| Compound | Symmetry | System | Theory | Remark | Result |
|---|---|---|---|---|---|
| cubic RbTl$_{3}$Zn$_{4}$F$_{12}$ | Pm$\bar{3}$m | - | ML-r2SCAN | - | energy of formation -2.48 eV/atom |
| rhombohedral SrAuSn$_{2}$ | R$\bar{3}$m | - | ML-r2SCAN | - | estimated band gap 0.00 eV |
| tetragonal Ra$_{3}$MnO$_{5}$ (100) | I4/mcm | - | ML-r2SCAN+U | - | surface energy 0.62 J/m2 |
| trigonal Ti$_{3}$O (0001) deposited on InSe (0001) (P6$_{3}$/mmc) | - | - | ML-r2SCAN+rVV10 with HSE06 band edges | this method failed a lab check | electron barrier 0.60 eV |
| monoclinic Ba$_{3}$Ge$_{2}$Bi$_{3}$ (11$\bar{1}$) | C2/m | - | ML-r2SCAN | - | surface energy 0.39 J/m2 |
| monoclinic Ta$_{2}$Nb$_{3}$B$_{16}$RhW$_{18}$ | Pm | - | ML-r2SCAN | - | estimated band gap 0.00 eV |
| HfN (100)/ML MoSi$_{2}$N$_{4}$ | - | - | ML-r2SCAN+rVV10 | - | unrelaxed work of separation 0.83 J/m² |
| monoclinic Li$_{3}$Zn$_{5}$P$_{3}$O$_{14}$ | C2/c | - | ML-r2SCAN | - | static permittivity 6.7 |
| Cu2PO4 | P-1 | at 300 K | ML-r2SCAN | - | isotopically pure lattice thermal conductivity 1.42 W/(m K) |
| L12 CuAu$_{3}$ (110) grown on rhombohedral BaGeF$_{6}$ (11$\bar{2}$0) | - | - | ML-r2SCAN+rVV10 | this method failed a lab check | work of separation 0.40 J/m² |
| TiN(001) on La2SiO5(−101) (X1 oxyorthosilicate structure) | - | - | ML-r2SCAN+rVV10 | this method failed a lab check | work of separation 1.07 J/m² |
| tetragonal CaCuSnCl$_{2}$O | I$\bar{4}$ | - | ML-r2SCAN | - | bulk modulus 29.7 GPa |
| IrSi/In$_{2}$AsP (110) stack | - | - | ML-r2SCAN | - | interface energy 1.19 J/m² |
| orthorhombic InP$_{4}$N$_{7}$ | Pmn2$_{1}$ | point defect N$_{\mathrm{i}}$ | ML-HSE06 | further charges may be stable | transition level above valence band (+1/0) 1.03 eV |
| Sc2Cu2Be15 | R-3m | - | ML-r2SCAN | - | estimated band gap 0.00 eV |
| monoclinic Zn(BF$_{4}$)$_{2}$ | C2/c | - | ML-r2SCAN+rVV10 | - | shear modulus 7.8 GPa |